Compound & Symmetry & Functional & Universal anisotropy index \\
\hline
monoclinic Rh2Sb3S & No. 6 & ML-r2SCAN & 0.7 \\
rhombohedral Pt4Lu3 & No. 148 & ML-r2SCAN & 0.4 \\
TiIr6As & P4/mmm & ML-r2SCAN & 0.28 \\
tetragonal MgRh2Ir3 & No. 123 & ML-r2SCAN & 0.4 \\
Mn15Ge2Te5C3 & Cmcm & ML-r2SCAN & 0.25 \\
hexagonal Sc2As & No. 194 & ML-r2SCAN & 0.3 \\
cubic Al16Rh7Hf6 & No. 225 & ML-r2SCAN & 0.4 \\
Pd4Au4Bi & I4/mmm & ML-r2SCAN & 1.3 \\
monoclinic Mn5Zn3Sb2Ir3O26 & No. 15 & ML-r2SCAN+U & 0.4 \\
orthorhombic Al2Sc & No. 65 & ML-r2SCAN & 0.17 \\
tetragonal Au2Zn4Sr3 & No. 122 & ML-r2SCAN & 0.5 \\
monoclinic C12H12N4O7 & No. 4 & ML-r2SCAN+rVV10 & 3 \\
monoclinic Rh8Pt & No. 8 & ML-r2SCAN & 0.19 \\
trigonal Rh7Ag14Zn12Na & No. 156 & ML-r2SCAN & 0.9 \\
hexagonal Sn3PdZr5 & No. 193 & ML-r2SCAN & 0.15 \\
Ba4Pd & P3 & ML-r2SCAN & 0.3 \\